Surrogate-model predictions

| Crystal | Space group | System | Functional | Result |
|---|---|---|---|---|
| monoclinic HfO2 | P21/c | vacancy of O next to interstitial Ni | estimated HSE06 | binding energy Eb for V_O⁻ + Niᵢ⁻ ⇌ (V_O-Niᵢ)²⁻ (energy cost of separating the pair) 1.56 eV |
| 3C-SiC | F4̄3m | sulfur atom occupying a silicon lattice site paired with an oxygen atom occupying a silicon lattice site | surrogate HSE06 | binding energy Eb for O_Si⁰ + S_Si⁺ ⇌ (O_Si-S_Si)⁺ (energy cost of separating the pair) 1.37 eV |
| bixbyite In₂O₃ | - | silicon atom occupying an oxygen lattice site paired with a gallium atom occupying an indium lattice site | ML-HSE06 | binding energy Eb for Ga_In⁰ + Si_O⁶⁺ ⇌ (Ga_In-Si_O)⁶⁺ (energy cost of separating the pair) 1.43 eV |
| wurtzite AlN | P63mc | S on N's site next to interstitial vanadium (V, which isn't a vacancy) | ML-HSE06 | binding energy Eb for S_N⁺ + vanadiumᵢ⁺ ⇌ (S_N-vanadiumᵢ)²⁺ (energy cost of separating the pair) -0.44 eV |